ML-r²SCAN+rVV10 shifted to the HSE06 gap gives Li2Tl3F5 in C2/m an optical absorption edge at 1 μm⁻¹ (direct transitions only) of 3.79 eV.